# A fitted model's guesses for known or invented materials

ML-r2SCAN+rVV10 run on rhombohedral NdRbS2 (space group R-3m), at a temperature of 300 K finished: volumetric specific heat at constant volume = 1.35 MJ/(m³ K)
ML-r²SCAN run on monoclinic ZnGeGa4Se8 (space group C2) finished: vibrational Helmholtz free energy at 200 K = -0.1 meV/atom
ML-r²SCAN run on Sr4PdAu3 (space group P-3m1) finished: shear-wave speed cs = 1.56 km s⁻¹
ML-r²SCAN run on triclinic Ni2KFr3F9 (space group P-1) finished: (ρλ)_max (worst transport axis) = 467 ×10⁻¹⁶ Ω m²
ML-r2SCAN+U+rVV10 run on K2MoBr6 (space group C2/m) finished: energy separation to the next conduction band of the same spin = 1.40 eV
ML-r2SCAN+U shifted to the HSE06 gap run on monoclinic TcCeBa2O6 (space group C2/m) finished: direct absorption onset at α = 1 μm⁻¹ = 2.44 eV
ML-r²SCAN run on orthorhombic Nb4O5N3 (space group Pmm2) finished: mean atomic volume = 12.8 A^3/atom
ML-r2SCAN+rVV10 run on tetragonal Hg6ThCeO4F12 (space group I-42m) finished: electron mass parallel to the c-axis = 2.36 m_e
ML-r²SCAN run on rhombohedral Sr2V2Si5Ni4W (space group R-3m) finished: interband ε2 at 1.25 eV = 23.4
ML-r²SCAN run on orthorhombic ZnAg2Nb2 (space group Cmmm) finished: interband ε2 at 1.5 eV = 28.3
ML-r²SCAN run on tetragonal SnTiPdSc (space group I-4m2) finished: color coordinate L* = 73.6
ML-r²SCAN run on orthorhombic Cr3Fe6B2Ir3Pt (space group Cmmm) finished: formation enthalpy with spin-orbit coupling = -0.16 eV per atom